ML-r2SCAN+U gives CaCoSiO4 in No. 62 (300 K) an isotopically pure lattice thermal conductivity of 5.4 W/(m·K).
ML-r2SCAN+rVV10 gives CuP2Se in Pbca a predicted bandgap energy of 0.80 eV.